Values estimated by a neural network for materials that may not exist

We ran ML-r²SCAN+rVV10 on Sr2Pd2Bi [Immm, no. 71] and found that its reflectivity (650 nm) is 50.0 %.
We ran ML-DFT (r2SCAN) on La2TaPd9 [P4/mmm, no. 123] and found that its reflectivity (650 nm) is 54.5 %.
When La3Zn2Sn3 [Cmcm, no. 63] is calculated with ML-DFT (r2SCAN), the reflectivity (650 nm) is 49.9 %.
We ran ML-DFT (r2SCAN) on Au6Zn5Al [C2/m, no. 12] and found that its reflectivity (650 nm) is 71.0 %.
When Sc3Ru3BAs2 [P-62m, no. 189] is calculated with ML-DFT (r2SCAN), the reflectivity (650 nm) is 52.1 %.
We ran ML-DFT (r2SCAN) on LaCrC [P21/c] and found that its reflectivity (650 nm) is 49.4 %.
We ran ML-DFT (r2SCAN) on Ge6Au5Bi [Cmmm, no. 65] and found that its reflectivity (650 nm) is 70.7 %.
When Ba3Fe5Ni4Sn7Pd2 [R3m] is calculated with ML-DFT (r2SCAN), the reflectivity (650 nm) is 51.1 %.
When Ca3InBi2Sn [Immm, no. 71] is calculated with ML-r²SCAN+rVV10, the reflectivity (650 nm) is 49.0 %.
When LiIr4Al3 [P2/m, no. 10] is calculated with ML-DFT (r2SCAN), the reflectivity (650 nm) is 42.8 %.
We ran ML-r²SCAN+rVV10 on MgSn2Ni [P21/m, no. 11] and found that its reflectivity (650 nm) is 61.5 %.
When FeNiPtZn [I-4m2, no. 119] is calculated with ML-DFT (r2SCAN), the reflectivity (650 nm) is 58.7 %.
When MoS5 [Cmcm, no. 63] is calculated with ML-r²SCAN+rVV10, the reflectivity (650 nm) is 38.0 %.
We ran ML-DFT (r2SCAN) on V2Ru5P [Pbam, no. 55] and found that its reflectivity (650 nm) is 64.0 %.
We ran ML-DFT (r2SCAN) on NbTaAl [Amm2, no. 38] and found that its reflectivity (650 nm) is 60.1 %.
We ran ML-DFT (r2SCAN) on Zr2Re3Zn [R-3m, no. 166] and found that its reflectivity (650 nm) is 62.2 %.
We ran ML-r²SCAN+rVV10 on Ag2TeS4 [R-3m, no. 166] and found that its reflectivity (650 nm) is 40.4 %.
We ran ML-DFT (r2SCAN) on Sr2AgZn7 [P-4m2, no. 115] and found that its reflectivity (650 nm) is 77.5 %.
When Nb3IrB8 [F-43m, no. 216] is calculated with ML-DFT (r2SCAN), the reflectivity (650 nm) is 60.8 %.
When K3SrCa2Sn10Rh3 [C2/m, no. 12] is calculated with ML-DFT (r2SCAN), the reflectivity (650 nm) is 48.8 %.
When RhIrPt2 [R3m, no. 160] is calculated with ML-DFT (r2SCAN), the reflectivity (650 nm) is 79.3 %.
We ran ML-DFT (r2SCAN) on Fe4PdPt4 [Cm] and found that its reflectivity (650 nm) is 61.8 %.
When Ni3SiB [C2/m] is calculated with ML-DFT (r2SCAN), the reflectivity (650 nm) is 52.8 %.
When Ca2CrRhO6 [P4/mmm, no. 123] is calculated with ML-r²SCAN+U, the reflectivity (650 nm) is 22.9 %.